Estimated by a model fitted to DFT

P63/mcm Hf5Si3(0001) on R-3m PtTe(0001) was studied in ML-r2SCAN+rVV10, where its ideal work of separation equals 2.2 J m-2.
Y5Ge3(0001) [P63/mcm] with a C(0001) [P63/mmc] overlayer was studied in ML-r2SCAN+rVV10, where its ideal work of separation equals 1.02 J m-2.
a Cu3Au(111)/MoN(0001) stack was studied in ML-r2SCAN+rVV10 (remark: this method has passed no lab check, and failed one on pairs that react), where its ideal work of separation equals 2.25 J m-2.
Within ML-r2SCAN+rVV10, F-43m YPtSb(110) on I4/mmm Na2HgO2(001) is found to have an ideal work of separation of 0.91 J m-2.
Within ML-r2SCAN+rVV10, SrZrO3(010) [Pnma] with an InN(10-10) [P63mc] overlayer is found to have an ideal work of separation of 1.3 J m-2.
InP(110) [F-43m] with an InGaAs2(001) [P-4m2] [zincblende (100)] overlayer was studied in ML-r2SCAN+rVV10, where its ideal work of separation equals 0.79 J m-2.
Within ML-r2SCAN+rVV10, P63/mmc Mo2GaC(10-12) on I41md NbP(103) is found to have an ideal work of separation of 2.62 J m-2.
ScPt(110) [Pm-3m] with a V2AlC(10-10) [P63/mmc] overlayer was studied in ML-r2SCAN+rVV10, where its ideal work of separation equals 2.18 J m-2.
Within ML-r2SCAN+rVV10, BiTaO4(010) [Pnna] with a Ba3V2O8(0001) [R-3m] overlayer is found to have an ideal work of separation of 0.71 J m-2.
Within ML-r2SCAN+rVV10, Zr(10-11) [P63/mmc] with a SrAg5(0001) [P6/mmm] overlayer is found to have an ideal work of separation of 2.65 J m-2.
P63/mmc Ru(0001) on P63/mmc Hf(10-10) was studied in ML-r2SCAN+rVV10, where its ideal work of separation equals 5.12 J m-2.
Within ML-r2SCAN+rVV10, BaTiF6(10-10) [R-3m] with a Ni2Ge(100) [Pnma] overlayer (remark: this method failed a lab check: work of separation) is found to have an ideal work of separation of 0.53 J m-2.
Within ML-r2SCAN+rVV10, AlGaN2(010) [Pmc21] [wurtzite (10-10)] with a Ti2GaC(10-10) [P63/mmc] overlayer (remark: this method failed a lab check: work of separation) is found to have an ideal work of separation of 1.61 J m-2.
Pbcn V2C(110) on Pm-3m LaZn(100) was studied in ML-r2SCAN+rVV10, where its ideal work of separation equals 3.47 J m-2.
Pm-3m MgAu(100) on Fm-3m CaO(100) was studied in ML-r2SCAN+rVV10 (remark: this method failed a lab check: work of separation), where its ideal work of separation equals 1.61 J m-2.
Hf(0001) on TiAl-ended Ti3AlC(111) (antiperovskite structure) was studied in ML-r2SCAN+rVV10 (remark: this method has passed no lab check, and failed one on pairs that react), where its ideal work of separation equals 3.88 J m-2.
Within ML-r2SCAN+rVV10, InSb(111)A [F-43m] with a Ni3N(0001) [P6322] overlayer (remark: this method failed a lab check: work of separation) is found to have an ideal work of separation of 2.52 J m-2.
CsPbBr3(010) [Pnma] with a ZnSe(110) [F-43m] overlayer was studied in ML-r2SCAN+rVV10, where its ideal work of separation equals 0.4 J m-2.
Within ML-r2SCAN+rVV10, Fd-3m NdMg2(110) on P-3m1 HfS2(0001) (remark: this method failed a lab check: work of separation) is found to have an ideal work of separation of 1.42 J m-2.
ZrNi3(0001) [P63/mmc] with a CrO2(101) [P42/mnm] overlayer was studied in ML-r2SCAN+rVV10, where its ideal work of separation equals 3.11 J m-2.
LiC(101) [Immm] with a ThSiO4(100) [I41/amd] overlayer was studied in ML-r2SCAN+rVV10, where its ideal work of separation equals 0.59 J m-2.
Within ML-r2SCAN+rVV10, TaN(10-10) [P-6m2] with an Al(100) [Fm-3m] overlayer is found to have an ideal work of separation of 2.77 J m-2.
SiO2(101) [I-42d] with a ZnTiO3(0001) [R-3] overlayer was studied in ML-r2SCAN+rVV10, where its ideal work of separation equals 1.73 J m-2.
Within ML-r2SCAN+rVV10, PbS(110) [Fm-3m] with a Co2Al9(001) [P21/c] overlayer (remark: this method failed a lab check: work of separation) is found to have an ideal work of separation of 1.25 J m-2.